ML-r2SCAN+rVV10 gives a film of Pnma TiSi(001) on P6$_{2}$22 CrSi$_{2}$(10$\bar{1}$0) (remark: this method failed a lab check) a work of separation (WoS) of 3.41 J/m2.
ML-r2SCAN+rVV10 predicts that a film of I$\bar{4}$3d Cu$_{15}$Si$_{4}$(110) on I4/mmm MoSi$_{2}$(001) (remark: this method failed a lab check) has a work of separation (WoS) of 3.09 J/m2.
ML-r2SCAN+rVV10 predicts that a film of Pm$\bar{3}$m ScAl$_{3}$(100) on P4$_{2}$/nmc HfO$_{2}$(001) (remark: this method failed a lab check) has a work of separation (WoS) of 1.60 J/m2.
ML-r2SCAN+rVV10 predicts that a film of P4$_{2}$/mnm TaO$_{2}$(100) on Fm$\bar{3}$m NaCl(110), fit 2 (remark: this method failed a lab check) has a work of separation (WoS) of 0.64 J/m2.
ML-r2SCAN+rVV10 gives P63/mmc VP(10-10) on F-43m ErAuSn(100) (remark: this method failed a lab check) a work of separation (WoS) of 1.72 J/m2.
ML-r2SCAN+rVV10 gives a film of F$\bar{4}$3m AlP(110) on Pm$\bar{3}$m ScPt(110) (remark: this method failed a lab check) a work of separation (WoS) of 2.09 J/m2.
ML-r2SCAN+rVV10 predicts that a film of R$\bar{3}$m Sb(0001) on P6$_{3}$/mmc Ru(10$\bar{1}$1) (remark: this method failed a lab check) has a work of separation (WoS) of 2.59 J/m2.
ML-r2SCAN+rVV10 predicts that a film of P$\bar{3}$m1 SiTe$_{2}$(0001) on R$\bar{3}$c Ti$_{2}$O$_{3}$(01$\bar{1}$2), fit 3 (remark: this method failed a lab check) has a work of separation (WoS) of 1.06 J/m2.
ML-r2SCAN+rVV10 gives a film of P6$_{3}$/mmc Pm(0001) on P$\bar{3}$m1 CaMg$_{2}$Bi$_{2}$(0001) (remark: this method failed a lab check) a work of separation (WoS) of 1.47 J/m2.
ML-r2SCAN+rVV10 gives a film of Pbca PdSe$_{2}$(001) on P6$_{3}$/mmc WSe$_{2}$(0001) (remark: this method failed a lab check) a work of separation (WoS) of 0.34 J/m2.
ML-r2SCAN+rVV10 predicts that a film of Pm$\bar{3}$m ScPd$_{3}$(110) on Cmcm Hf$_{3}$AlN(010) (remark: this method failed a lab check) has a work of separation (WoS) of 4.94 J/m2.
ML-r2SCAN+rVV10 gives P42/nmc ZrO2(100) on C2/m Ga2O3(100) (remark: this method failed a lab check) a work of separation (WoS) of 1.35 J/m2.
ML-r2SCAN+rVV10 predicts that R3m BaTiO3(11-20) on Cmc21 WP2(010) (remark: this method failed a lab check) has a work of separation (WoS) of 0.98 J/m2.
ML-r2SCAN+rVV10 predicts that a film of Fdd2 Sr$_{3}$As$_{4}$(010) on I4/mcm CsN$_{3}$(101), fit 2 (remark: this method failed a lab check) has a work of separation (WoS) of 0.49 J/m2.
ML-r2SCAN+rVV10 gives a film of Fm$\bar{3}$m LiBr(100) on Cmce Bi$_{2}$TeO$_{6}$(010) (remark: this method failed a lab check) a work of separation (WoS) of 0.90 J/m2.
ML-r2SCAN+rVV10 predicts that Pmc21 AlInN2(010) [wurtzite (10-10)] on I4/mmm CaO2(001), fit 2 (remark: this method failed a lab check) has a work of separation (WoS) of 0.89 J/m2.